{"formula": "BHPd", "sg": "No. 47", "xc": "ML-r2SCAN", "formation energy [eV per atom]": 0.0}
{"formula": "CuPdSb₄", "sg": "No. 14", "xc": "ML-r2SCAN", "shear modulus [GPa]": 36}
{"formula": "amorphous Hf₀.₈₆Sc₀.₁₄O₀.₆₅N₀.₈₆", "xc": "ML-r²SCAN with HSE06's shift", "remark": "a learned potential made the glass; this method failed a lab check", "estimated Tauc gap [eV]": 3.1}
{"formula": "ZnSi7N10", "sg": "Pc", "case": "Ce on Zn's site, in the growth that favours it most", "xc": "ML-r²SCAN with HSE06 band edges", "remark": "further charges may be stable", "formation energy with Fermi level in mid gap [eV]": 2.8}
{"formula": "ML MoTe₂ on a NbN(100) electrode", "xc": "ML-r²SCAN+rVV10", "unrelaxed work of separation [J/m²]": 1.2}
{"formula": "hexagonal Zr(0001)/cubic YN(100)", "xc": "ML-r²SCAN+rVV10 with HSE06 band edges", "remark": "this method failed a lab check", "electron barrier [eV]": -0.3}
{"formula": "Cs2Zr(BO3)2", "sg": "P21/c", "xc": "ML-r²SCAN+rVV10", "estimated band gap [eV]": 4.4}
{"formula": "Ag(111) on top of MoO₃(100)", "xc": "ML-r²SCAN+rVV10", "remark": "this method failed a lab check", "work of separation [J/m²]": 0.7}
{"formula": "Cu₂Ni₃", "sg": "No. 12", "xc": "ML-PBEsol", "formation energy [eV per atom]": 0.0}
{"formula": "amorphous Si₉Sb₇Te₆₀S₂₄ (at.%)", "xc": "an ML model of a learned potential", "density [g/cm³]": 4.8}
{"formula": "Ni on top of AlGaSb₂(110)", "xc": "ML-r2SCAN", "interface energy [J/m²]": 0.5}
{"formula": "Al₃In₄N₁₂Sc₅", "sg": "No. 8", "xc": "ML-r2SCAN", "shear modulus [GPa]": 68}